Wherever a method is named below, the value is a machine-learned estimate of what it would give, not a calculation or measurement. Some random noise has been added.

With ML-r2SCAN, the relaxed work of separation for TiN(001) deposited over Al at a dose of 5.2e14 cm^-2 on FeSi-type CoSi(001) (remark: not checked against measurements) is 0.91 J/m2.
With exchange and correlation described by ML-HSE06, the pair stabilization energy (energy saved by combining two neutral defects into a neutral complex) for a defect pair in monolayer MoS2 with the Ta adatom next to an adsorbed Co atom is 0.5 eV.
Checked the ML-HSE06 pair binding energy (neutral charge states, negative if unbound) for the first-neighbour pair formed by N at a site normally held by C and the Mo-on-Si substitution in 4H-SiC and got 2.9 eV.
Modelling Bi(0001) on MnP-type NiSi(210) with 1.12 ML of F where the two meet (remark: not checked against measurements) with ML-r2SCAN, one finds that the relaxed work of adhesion is 0.2 J/m2.
Modelling Se on a host lattice site at the Na/SiGe(001) interface (remark: an idealized interface) with ML-r2SCAN, one finds that the best-site segregation energy is -0.8 eV.
We report the ML-HSE06 defect binding energy (pair and separate parts all uncharged, positive means bound) for the 1NN complex of a single Mg atom replacing Ga with a single Te atom replacing O in Ga2O3 (C2/m) as about 0.9 eV.
For the interfacial dopant segregation energy of an extra Zn atom between lattice sites at the interface of SiGe(001) with an overlayer of Al (fcc) (remark: an idealized interface), ML-r2SCAN yields -2.2 eV.
System: an overlayer of Pd(111) on VB(111) (CrB structure) with 4.8 N atoms per square nanometre at the buried interface (remark: not checked against measurements); functional: ML-r2SCAN; impurity-modified work of separation: 2.54 J/m².
The ML-HSE06 value of the sequential binding energy (energy with which the preformed neutral cluster holds one further neutral interstitial) for Pd at an interstitial site attached to the Mg3V complex in Si is 2.6 eV.
We report the ML-HSE06 neutral-interstitial binding energy for interstitial Zn held at a vacant site bordered by three Bi in substitutional positions in germanium as 1.8 eV.
In the ML-r2SCAN+rVV10 description of WSi2(001) (molybdenum disilicide structure) covered first with Zr at a dose of 3.6e14 cm^-2 and then with NiAl(110) (remark: this method has passed no lab check, and failed one on pairs that react), the interfacial work of separation (both surfaces relaxed, impurity retained by the one that binds it more strongly) is about 2.92 J/m2.
Modelling a film of Co(0001) on rock salt-type TiN(110) with 4.8 atoms/nm² of B at the interface (remark: not checked against measurements) with ML-r2SCAN, one finds that the relaxed interfacial work of separation is about 4.50 J/m².
If you need the segregation energy (minimum dopant energy over interface sites minus its energy within the semiconductor) for Se occupying one Si site located at the Si(110)/ZrSi2 (C49) boundary (remark: an idealized interface), ML-r2SCAN gives about -2.4 eV.
The ML-HSE06 number for the pair stabilization energy (energy saved by combining two neutral defects into a neutral complex) of the first-neighbour pair formed by Ru at an interstitial site and the Zn_i defect in diamond is 4.1 eV.
